compound & space group & case & functional & ionization energy [eV] \\
\hline
BiBaO(AsO₄) & P-1 & (001) surface, from the bulk band edges & ML-DFT-HSE06 & 6.2 \\
K₂YAcSe₄(110) slab & P2/m & from the bulk band edges & ML-r²SCAN+rVV10 & 4.9 \\